Surrogate-model predictions

Rh(111) coating on Si-terminated RuSi(111) by ML-r2SCAN+rVV10 (remark: this method has passed no lab check, and failed one on pairs that react) -> ideal work of separation 4.6 J/m²
HfSi2(010) [Cmcm]/Cu3Ge(001) [Pmmn] junction by ML-r2SCAN+rVV10 -> ideal work of separation 2.9 J/m²